Output of a DFT surrogate for real and hypothetical materials (not first-principles results).

MgNi<sub>3</sub>O<sub>6</sub>(20-1) surface (C2/m) by ML-r²SCAN -> ionization energy 5.95 eV
InP/InGaSb (In fraction 0.5) heterojunction on Al<sub>0.9375</sub>Ga<sub>0.0625</sub>As(001) by ML-HSE06 with spin–orbit coupling (remark: this method failed a lab check) -> electron barrier from the first layer into the second 0.05 eV
SrCa2NbGa3Si2O14 (P-42m) by ML-r²SCAN+rVV10 -> bulk modulus 134 GPa
Sr<sub>2</sub>P<sub>2</sub>TeO<sub>9</sub> (P-1), Sr–P exchange defect, charge: 0 by ML-r²SCAN -> energy to exchange two nearby atoms 4.93 eV
dimanganese silicate(120) surface (Imma) by ML-r²SCAN -> surface energy 1.07 J/m²
BaCaCl<sub>4</sub> (P2/c) by ML-r²SCAN+rVV10 -> bulk modulus 33.0 GPa
Cr15Pt12C2 (Cccm), (001) surface by ML-r²SCAN -> surface energy 1.79 J/m²
MgIrZn<sub>2</sub> (Cmcm) by ML-r²SCAN -> formation energy -0.30 eV per atom